Estimates, from a fitted model

Columns: ML-estimated elastic constant C12 [GPa]; ML-estimated formation enthalpy per atom [eV/atom]; ML-estimated heat conductivity [W/(m K)]
BMoV: 159 -0.59 46.0
SbO6: 21.3 -0.43 3.83
intermetallic Pt0.35Rh0.65: 203 -0.01 116
intermetallic V0.93Fe1.07: 58 -0.17 22.5
zirconium chromium tungsten sulfide (Zr3Cr2W6S27): 25.2 -0.79 2.10
TiSe1.9Te0.1: 26.8 -1.20 2.64
strontium magnesium niobium oxide (SrMg0.1Nb0.9O3): 100 -3.14 13.0
ZnGe2: 44.3 0.02 24.0
K2TlCl5: 10.0 -1.56 0.79
CaClI: 11.1 -2.30 1.63
intermetallic Co0.9Ni0.1: 129 -0.02 92
intermetallic NdPt4Tb: 124 -1.03 9.4
lithium magnesium fluoride (LiMgF3): 52 -3.63 6.8
F2: 3.57 -0.22 2.33
titanium germanide (Ti3Ge): 84 -0.48 12.5
Pt0.58Rh0.42: 213 0.00 80